Compound; Symmetry; Theory; ε(0)
Fr6Ga2Ag3Po2Au3Cl20; P-1; ML-r2SCAN and r2SCAN+rVV10; 7.4
TiWO5; Pnma; ML-r²SCAN; 26.2
MgMo2O2(PO4)2; P1; ML-r2SCAN+U and HSE06; 10.9
Na3CeBi2Se6; C2/m; ML-r2SCANh; 26.0